Machine-learning estimates, not calculations

surrogate r2SCAN+rVV10 run on Fd-3m SrPd2(111) on R-3c InBO3(10-11) (remark: this method failed a lab check: work of separation) finished: work of separation = 1.85 J/m²